Estimated by a model fitted to DFT

Q: What does ML-estimated HSE06 give for the chromium–titanium complex (Cr_i–Ti_Si) in 4H-SiC?
A: The association energy (neutral pair from neutral constituents, positive if bound) is 1.13 eV.

Q: What does ML-estimated HSE06 give for Mg on Al's site next to Zr on Al's site in theta-Al2O3 (C2/m)?
A: The association energy (Mg_Al⁻ + Zr_Al⁺ -> (Mg_Al–Zr_Al)⁰, positive if bound) is 0.64 eV.

Task: estimate the ML-predicted HSE06 result for the copper–copper complex (Cu_i–Cu_i) in zinc-blende SiGe (alloy with ordered site occupancy).
Answer: association energy (neutral pair from neutral constituents, positive if bound) 1.06 eV

Task: estimate the ML-estimated HSE06 result for the chromium–selenium complex (Cr_i–Se_O) in HfZrO4 (No. 7) (alloy with ordered site occupancy).
Answer: association energy (Se_O⁰ + Cr_i⁰ -> (Se_O–Cr_i)⁰, positive if bound) 0.59 eV

Task: estimate the estimated HSE06 result for the zirconium–boron complex (Zr_Hf–B_Hf) in ferroelectric orthorhombic HfO2.
Answer: association energy (neutral pair from neutral constituents, positive if bound) 0.03 eV

Task: estimate the estimated HSE06 result for Si on La's site next to interstitial vanadium (V, which isn't a vacancy) in hexagonal La2O3 (P-3m1).
Answer: association energy (Si_La⁺ + vanadium_i⁺ -> (Si_La–vanadium_i)²⁺, positive if bound) 0.99 eV

Q: What does estimated HSE06 give for the oxygen–scandium complex (O_i–Sc_Zr) in m-ZrO2?
A: The association energy (Sc_Zr⁻ + O_i²⁻ -> (Sc_Zr–O_i)³⁻, positive if bound) is -0.22 eV.

Task: estimate the estimated HSE06 result for the nitrogen–lithium complex (N_i–Li_i) in beta-Ga2O3 (No. 12).
Answer: association energy (EF at midgap, positive if bound) 0 eV

Q: What does surrogate HSE06 give for the nickel–fluorine complex (Ni_i–F_Te) in CdTe?
A: The association energy (neutral pair from neutral constituents, positive if bound) is 0.42 eV.